Rough figures, taken from calculations and perturbed at random

At the approximate HSE06 level, an oxygen divacancy (Vac(O)–Vac(O)) in corundum (Al2O3) shows a (4+/2+) level relative to the valence band maximum of 2.89 eV.

At the approximate HSE06 level, an Al–Sr defect pair (Al(Hf)–Sr(Hf)) in ferroelectric orthorhombic HfO2 (remark: the host may rearrange around Al_Hf–Sr_Hf(0)) shows a pair binding energy for Al(Hf)× + Sr(Hf)× → (Al(Hf)-Sr(Hf))× (energy released on pairing) of 0.99 eV.